Approximate values: calculated results with some random noise added.

The pair binding energy for neutral pair from neutral constituents (energy cost of separating the pair) for a defect pair of a nitrogen-on-oxygen substitution and a tin-on-hafnium substitution in m-hafnium oxide, according to approximate DFT-HSE06, is 0.38 eV.
For a defect pair of an interstitial hydrogen atom and an interstitial hydrogen atom in calcium fluoride (CaF2) (Fm-3m, No. 225), the approximate DFT-HSE06 pair binding energy for neutral pair from neutral constituents (energy cost of separating the pair) is 4.07 eV.
If you need the pair binding energy for neutral pair from neutral constituents (energy cost of separating the pair) for a defect pair of a boron-on-silicon substitution and a carbon vacancy in 4H-silicon carbide (P6_3mc, No. 186), approximate DFT-HSE06 gives 3.6 eV.
System: a defect pair of a calcium-on-gallium substitution and a zinc-on-gallium substitution in wurtzite gallium nitride; functional: approximate DFT-HSE06; pair binding energy for neutral pair from neutral constituents (energy cost of separating the pair): about 0.3 eV.
Q: What is the approximate DFT-HSE06 pair binding energy for neutral pair from neutral constituents (energy cost of separating the pair) for a defect pair of an aluminum-on-zinc substitution and an interstitial hydrogen atom in B4 zinc oxide? A: about -0.15 eV.
The approximate DFT-HSE06 data give the pair binding energy for neutral pair from neutral constituents (energy cost of separating the pair) for a defect pair of bismuth on a lattice site and tellurium on a lattice site in silicon-I as 0.8 eV.
With the approximate DFT-HSE06 functional, the pair binding energy for neutral pair from neutral constituents (energy cost of separating the pair) for a defect pair of a magnesium-on-scandium substitution and a silicon-on-scandium substitution in cubic scandium oxide (Ia-3, No. 206) works out to about 5.2 eV.
The short answer is that the approximate DFT-HSE06 pair binding energy for neutral pair from neutral constituents (energy cost of separating the pair) for a defect pair of a fluorine-on-oxygen substitution and a niobium-on-titanium substitution in anatase (titanium dioxide) is -0.70 eV.
Evaluating the pair binding energy for neutral pair from neutral constituents (energy cost of separating the pair) for a defect pair of a sulfur-on-nitrogen substitution and a sulfur-on-nitrogen substitution in 2H-aluminum nitride with approximate DFT-HSE06 gives -0.13 eV.
The pair binding energy for neutral pair from neutral constituents (energy cost of separating the pair) obtained with approximate DFT-HSE06 for Sb on Ge's site next to Sn on Ge's site in diamond-cubic Ge (Fd-3m) is about 0.2 eV.
Approximate DFT-HSE06 predicts the pair binding energy for neutral pair from neutral constituents (energy cost of separating the pair) for a defect pair of a gallium-on-magnesium substitution and an interstitial hydrogen atom in B1 magnesium oxide to be 2.56 eV.
Method: approximate DFT-HSE06; property: pair binding energy for neutral pair from neutral constituents (energy cost of separating the pair); structure: a defect pair of a boron-on-germanium substitution and a carbon-on-silicon substitution in zinc-blende Si0.5Ge0.5 (F-43m, No. 216, long-range-ordered alloy) (remark: B_Ge–C_Si(-1) can rearrange into a lower defect; C_Si(0) can rearrange into a lower defect); value: -0.3 eV.
Property: pair binding energy for neutral pair from neutral constituents (energy cost of separating the pair); system: Mn on Ga's site next to interstitial F in wurtzite GaN (P63mc) (remark: Mn_Ga–F_i can rearrange into a lower defect; F_i can rearrange into a lower defect); approximate DFT-HSE06 value: 1.8 eV.
The pair binding energy for neutral pair from neutral constituents (energy cost of separating the pair) for a defect pair of a hafnium vacancy and an interstitial hydrogen atom in monoclinic hafnium oxide (P2_1/c, No. 14) (remark: the host may rearrange around v_Hf–H_i(0); the host may rearrange around v_Hf(0)), according to approximate DFT-HSE06, is 5.35 eV.
We report the approximate DFT-HSE06 pair binding energy for neutral pair from neutral constituents (energy cost of separating the pair) for Mg on Ga's site next to O on As's site in zinc-blende GaAs (F-43m) as 2.59 eV.
